Task: estimate the ML-GW (G₀W₀@r2SCAN) result for Na2ZnPtO4 [P2/c].
Answer: estimated energy gap 3.81 eV

Task: estimate the ML-r2SCAN+rVV10 result for bilayer TaFeTe2 (remark: this method failed a lab check).
Answer: work of adhesion (W_ad) 0.361 J m⁻²

Q: What does ML-PBEsol give for a (011) slab of triclinic Fe-Co-Ir-Rh compound Fe2Co9Ir2Rh8 [#1]?
A: The surface energy is 2.68 J m⁻².

Q: What does ML-r2SCAN+rVV10 give for F-43m InSb(110) on P21/c Pb2O3(100) (remark: this method failed a lab check)?
A: The ideal work of separation (W_sep) is 0.87 J m⁻².

Q: What does ML-r2SCAN+rVV10 give for tetragonal Ba2Ge2Te [#122] (temperature: 300 K)?
A: The κ_lat without phonon-isotope scattering is 0.72 W m⁻¹ K⁻¹.

Task: estimate the ML-r2SCAN+rVV10 result for tetragonal TiH2(101) covered by hexagonal TaS2(0001) (remark: this method failed a lab check).
Answer: ideal work of separation (W_sep) 1.40 J m⁻²

Task: estimate the ML-HSE06 + spin-orbit coupling result for Ga0.6875In0.3125As/Ga0.1875Al0.8125P grown on GaAs(001) (remark: this method failed a lab check).
Answer: conduction-band edge of Al0.8125Ga0.1875P above that of In0.3125Ga0.6875As 0.07 eV

Q: What does ML-r2SCAN+U give for Ba2Ti6O13 [I-4m2]?
A: The effective mass of a hole (m*_h) is 8.9 m_e.